Machine-learning estimates, not calculations

| Compound | Method | Remark | Work of separation [J/m²] |
|---|---|---|---|
| Sr(111) deposited on rock salt-structured VN(110) | surrogate r²SCAN+rVV10 | this method has passed no lab check, and failed one on pairs that react | 2.3 |
| Al$_{3}$Sc(111) deposited on rock salt-structured NaCl(110) | surrogate r²SCAN+rVV10 | this method failed a lab check: a work of adhesion's change between two substrates | 0.4 |
| F-43m SiGe(110) on P213 ZrOS(100) | surrogate r²SCAN+rVV10 | - | 1.6 |
| Ni(111) deposited on orthorhombic perovskite-structured YAlO$_{3}$(001) | surrogate r²SCAN+rVV10 | this method failed a lab check: a work of adhesion's change between two substrates | 1.6 |
| orthorhombic Cu$_{2}$SnTe$_{3}$(010)/cubic RbF(100) interface | surrogate r²SCAN+rVV10 | this method failed a lab check: work of separation | 0.2 |
| Fm-3m Au(110) on I4/mcm CoSn2(101) | surrogate r²SCAN+rVV10 | - | 2 |
| cubic GaAs(111)A/trigonal BaMg$_{2}$As$_{2}$(0001) interface | surrogate r²SCAN+rVV10 | - | 1 |
| Pbam Ti9Se2(010) on Fm-3m Rh(111) | surrogate r²SCAN+rVV10 | - | 3.9 |
| cubic Ag(110)/cubic ZrN(100) interface | surrogate r²SCAN+rVV10 | - | 1.6 |
| hexagonal Lu(0001)/orthorhombic HfSi$_{2}$(001) interface | surrogate r²SCAN+rVV10 | - | 3.2 |
| SiO$_{2}$(100) (P4$_{1}$2$_{1}$2)/cubic CuBr(110) interface | surrogate r²SCAN+rVV10 | - | 1.2 |
| tetragonal MnF$_{2}$(100)/orthorhombic MgSiN$_{2}$(100) interface | surrogate r²SCAN+rVV10 | - | 1.9 |
| Ce(001) deposited on sinoite-structured Si$_{2}$N$_{2}$O(110) | surrogate r²SCAN+rVV10 | this method failed its lab check | 2.5 |
| Fm-3m Al(110) on Cmcm SrSn(010) | surrogate r²SCAN+rVV10 | - | 0.9 |
| Ga(010) deposited on antifluorite-structured Na$_{2}$O(110) | surrogate r²SCAN+rVV10 | this method failed a lab check: a work of adhesion's change between two substrates | 1.2 |
| cubic YPt$_{3}$(100)/cubic LaRu$_{2}$(100) interface | surrogate r²SCAN+rVV10 | - | 4 |